# Machine-learning estimates (not calculations)

Calculations on the GaP(110) [F-43m]/Y2SiO5(10-1) [C2/c] heterointerface with ML-r2SCAN+rVV10 with HSE06 band edges yield a valence band offset Ev(GaP) − Ev(Y2SiO5) of 3.13 eV.
Calculations on C7Pd3SbY3Zr12 (#35) with ML-DFT (r2SCAN) yield an electron-phonon resistivity at 300 K of 90 μΩ cm.
With ML-r2SCAN+rVV10, we obtain for InN(11-20) [P6_3mc] grown on ZnS(111)A [F-43m], coincidence cell 2 (remark: this method failed a lab check) a work of separation of 1.36 J m⁻².
With ML-DFT (r2SCAN), we obtain for K4Na10MnNbGePd (F-43m) a bulk modulus of 11.6 GPa.